Machine-learning estimates, not calculations

Formula & Method & Remark & Separation work [J m⁻²] \\
\hline
Fd-3m LiZn(100) on Fd-3m Ti2C(100) & ML-estimated r2SCAN+rVV10 & - & 2.63 \\
cubic SrTl(111)/rhombohedral Sb2Te3(0001) stack & ML-estimated r2SCAN+rVV10 & this method failed a lab check: work of separation & 1.03 \\